These calculated values have been blurred a little, so none is exact

Within approximate HSE06, the nearest-neighbour pair of Al at a site normally held by Hf and substitutional Si on the Hf site in polar orthorhombic HfO2 is found to have a -1/-3 ionization level above the VBM of 4.73 eV.
Within approximate HSE06, the Si_Al-O_i complex in α-Al2O3 is found to have a +2/+1 level relative to the VBM of 0.72 eV.
Within approximate HSE06, Be on Si's site next to Be on Si's site in 4H-SiC (remark: Be_Si–Be_Si can rearrange into a lower defect) is found to have a binding energy (positive if they attract) (Be_Si(-1) + Be_Si(0) → Be_Si–Be_Si(-1)) of 0.26 eV.
Within approximate HSE06, a Ca_Ga substitution next to hafnium substituting for gallium in β-Ga2O3 is found to have a binding energy, neutral complex from neutral partners of 4.16 eV.
Within approximate HSE06, a complex of C in place of one O atom and La replacing a Hf atom in HfZrO4 in Pc (an ordered alloy) is found to have a (-1/-3) level measured from the valence band maximum of 4.27 eV.
Interstitially diffusing In in charge state +3 in wurtzite AlN was studied in approximate HSE06 (remark: r2SCAN's barrier changed by +0.38 eV from the smaller supercell to the larger, so it may not be converged in the cell's size; In r2SCAN a form with the displaced host atom further from the guest, or the host further rearranged, lies up to 0.3 eV below the lowest compact form), where its rate-limiting migration barrier (within the (0 0 1) plane) equals 1.99 eV.